Neural-network predictions for real and hypothetical materials (not first-principles results)

We ran ML-r²SCAN on SrNi6Zn12 (R-3m) and found that its least unscreened plasma energy over polarisations is 3.46 eV.

When W2Bi3NbCa5C4 (P6_3/mcm) is calculated with ML-r²SCAN, the resistivity times mean free path is 29.9 ×10⁻¹⁶ Ω m².

When K10Sm2Si15C5O18 (P21/c) is calculated with ML-r²SCAN+rVV10 shifted to the HSE06 gap, the direct absorption at 589 nm is 0.0 per μm.

We ran ML-r²SCAN on NbTa2B6 (Cm) and found that its absorption of a small sphere in water (700 to 1350 nm) is 3.30 μm²/μm³.